According to ML-r2SCAN+U+rVV10, the TiNiMo2O8(010) surface [P2/c] has an ionization energy of 5.76 eV.

According to ML-r²SCAN, the (010) surface of RaCa2O3 [Cc] has an ionization energy of 3.38 eV.

At the ML-r2SCAN+D4 level, the BaMgMnS3(010) surface [Cmcm] shows an ionization energy of 4.72 eV.

At the ML-r²SCAN level, the LaAgPt2O6(01-15) surface [R32] shows an ionization energy of 5.14 eV.

At the ML-r²SCAN level, the (201) surface of As8P12Se2S3O30 [Cm] shows an ionization energy of 6.30 eV.

According to ML-r²SCAN, the RbNdW2O8(101) surface [C2/c] (remark: 4f levels left out) has an ionization energy of 6.88 eV.

According to ML-r2SCAN+rVV10, the (100) surface of Ge3Se4 [P212121] has an ionization energy of 5.26 eV.

According to ML-r²SCAN, the CsTi2SbO6(2-1-13) surface [R3] has an ionization energy of 5.17 eV.

At the ML-r²SCAN level, the Na6TiSn2O9(10-1) surface [C2/m] shows an ionization energy of 5.06 eV.

According to ML-r2SCAN+rVV10, the Ca7H12Cl2(0001) surface [P-6] has an ionization energy of 5.74 eV.

At the ML-r2SCAN+rVV10 level, the BaLuIn2Cu2AgS7(112) surface [P-1] shows an ionization energy of 5.00 eV.

According to ML-r2SCAN+rVV10, the Ba2NaSnAsP2(40-3) surface [C2/m] has an ionization energy of 3.40 eV.